Approximate values from a learned model for known or invented materials (not simulated directly):

Calculations on LiMg2AlTe4 (I-42m) with ML-r2SCAN+rVV10 yield a bulk modulus K of 35.4 GPa.
With ML-r2SCAN meta-GGA, we obtain for an YC2/c-BN (110) Schottky contact an energy per unit interface area of 2.78 J m⁻².
Calculations on Cs3Cu3Si2 (R-3m, no. 166) with ML-r2SCAN+rVV10 yield an electron band mass of 0.54 m₀.
Calculations on Rb2Cd3O4 (Ibam, no. 72) with ML-r2SCAN meta-GGA yield a formation energy of -1.23 eV/atom.
Calculations on Mg2VSe6 (C2/m) with ML-r2SCAN+rVV10 (remark: without LO-TO splitting) yield a highest Γ-point phonon frequency of 305 cm^-1.
With ML-DD-RSH-CAM with spin-orbit coupling, we obtain for Si3AgAs3I2 (Cmc21, no. 36) a predicted electronic band gap of 1.81 eV.
With ML-r2SCAN+rVV10, we obtain for amorphous Y0.37Al0.36Te0.27O1.64 (remark: a learned potential made the glass) an energy of formation of -2.86 eV/atom.
With ML-r2SCAN+rVV10 with HSE06 band edges, we obtain for Ni3C (01-12)/Gd2O3 (110) (remark: this method failed a lab check; 4f levels left out) a barrier height ΦBn of 1.95 eV.
With ML-r2SCAN+rVV10 with HSE06 band edges, we obtain for the Fe (110)–1L MoSe2 interface (remark: this method failed a lab check) a barrier height ΦBn of 0.79 eV.
Calculations on amorphous zirconium oxynitride (N/(N+O) = 0.64) with ML-r2SCAN meta-GGA (remark: a learned potential made the glass) yield a static dielectric constant of 30.5.
Calculations on Ga and Sn on each other's sites in Co6GaSn (P4/mmm) (charge: 0) with ML-r2SCAN meta-GGA yield a swap energy ΔE_swap for two nearby atoms of -0.13 eV.
With ML-r2SCAN meta-GGA, we obtain for Ni2PdSb6 (P-31m, no. 162) a formation energy of -0.22 eV/atom.